Estimates, from a fitted model

For each compound: ML-estimated band gap [eV]; ML-estimated total thermal conductivity [W/m·K]; ML-estimated H_V [GPa]
Ba2YAlTe5, 1.46 0.64 1.96
Hg1 K1 Mg1 Sb1 Te4, 1.04 0.431 0.98
Bi1 Cl6 Li1 Rb2, 3.33 0.438 0.69
Ag3SBr0.21I0.79, 1.04 0.219 0.56
Sr4V4MoO17, 2.86 2.42 4.25
Ba1 Cs1 Dy1 S3, 3.49 1.32 1.92
P6 Si2 Sn1 Zn3, 1.95 11.5 9.9
Ga1 In1 Te4 Zn1, 1.55 2.05 2.11
Eu1 I5 O16 V1, 2.70 1.33 2.95
Ag1 Bi1 O19 Se7 Ti3, 2.62 1.26 4.05
Na₀.₉Rb₀.₁Br, 6.84 1.64 0.153
Hg3 I1 P1 S4, 2.49 0.446 0.99
Ge3 Mg1 Na2 Se8, 2.28 0.87 1.96
Ag2 Cd1 Se4 Sn1, 1.05 0.80 1.25
Er1 Ga5 Li2 S10, 3.28 1.80 3.62
Ca2 Mo1 O5, 3.64 2.94 4.30
Al2 Bi2 Ge2 Hg5 Te13, 0.73 0.387 1.03
Sc2GaN3 (space group C2/c), 2.56 7.5 13.8
AlAgGe3Se8, 2.16 0.62 2.88
Ca2BaCu2Se2O2, 2.48 1.60 3.54
Ag3 Nb1 Se4, 2.05 0.99 1.40
Tl2CrGaS4, 1.63 0.73 1.56
K3La0.96Ce0.04P2O8, 7.51 1.80 3.43
Na2Fe2SnO6, 2.06 4.05 5.0